Estimated by a model fitted to DFT

ML-predicted HSE06 predicts that a P_O substitution paired with tantalum substituting for hafnium in monoclinic HfO2 has a binding energy evaluated at the host's own trapped hole's level of -1.36 eV.